ML estimates for materials that may not exist (not first-principles results)

crystal & theory & result \\
\hline
InGaP2(100) [zincblende (110)]/SrCO3(001) interface & ML-r2SCAN+rVV10 with HSE06 band edges & valence band offset (InGaP2 relative to SrCO3) 2.46 eV \\
RbCl(110)/NiF2(100) interface & ML-r2SCAN+rVV10 with HSE06 band edges & valence band offset (RbCl relative to NiF2) 0.43 eV \\